Formula & Space group & Functional & Remark & Result \\
\hline
Ca2 Zn3(110) surface & #71 & ML-r²SCAN & - & electron work function 3.07 eV \\
InAs (001) contacted by TaC & - & ML-r²SCAN & - & interfacial energy 1.33 J/m² \\
Li2ZnGeF8 & Pnma & ML-r²SCAN & - & m$_{e}$* 0.68 m₀ \\
tetragonal LaCuOS (102)/monoclinic BiVO$_{4}$ (010) interface & - & ML-r2SCAN+rVV10 with HSE06 band edges & - & valence-band edge of the film above that of the substrate 2.30 eV \\
monoclinic MgWO$_{4}$ (010)/M'-type GdTaO$_{4}$ (010) interface & - & ML-r2SCAN+rVV10 with HSE06 band edges & 4f levels left out & valence-band edge of the film above that of the substrate 0.01 eV \\
orthorhombic CaSO$_{4}$ (010)/tetragonal KInTe$_{2}$ (211) interface & - & ML-r2SCAN+rVV10 & this method failed a lab check & work of separation W$_{sep}$ 0.35 J/m² \\
C$_{17}$H$_{12}$Cl$_{2}$N$_{2}$O$_{2}$Pb & #2 & an ML model of an optimally tuned hybrid with spin-orbit coupling & - & estimated band gap 3.99 eV \\
CsKTiS3 & C2/m & ML-r2SCAN+rVV10 & - & m$_{e}$* 3.7 m₀ \\
GaAs$_{0.8125}$P$_{0.1875}$/Hg$_{0.625}$Mg$_{0.375}$Se heterostructure grown on ZnTe(001) & - & ML-HSE06 with spin–orbit coupling & this method failed a lab check & valence-band edge of the first layer above that of the second layer 0.82 eV \\
MgCu4InAlO8 & R3m & ML-r2SCAN, averaged at 300 K, over all directions & - & average hole effective mass 3.02 m₀ \\
LiYbF4 & I41/a & ML-r2SCAN and HSE06 & - & high-frequency dielectric constant 2.18 \\
hexagonal YCu$_{5}$ (0001)/hexagonal AlN (10-10) interface & - & ML-r2SCAN+rVV10 & this method failed a lab check & work of separation W$_{sep}$ 2.40 J/m² \\
Ba2 O8 Sn3 & #11 & ML-r²SCAN & - & m$_{e}$* 0.37 m₀ \\
Al2 Ba1 O7 Sb2 & #155 & ML-HSE06 & - & high-frequency dielectric constant 3.11 \\
Au3 Ga5 Zn2 & #72 & ML-r²SCAN & - & plasma frequency ω$_{p}$ 5.65 eV \\
a-Al-Hf-Ge-O (cation ratio Al:Hf:Ge = 62:25:13) & - & ML-r2SCAN+rVV10 & a learned potential made the glass & energy of formation from the elements -3.14 eV/atom \\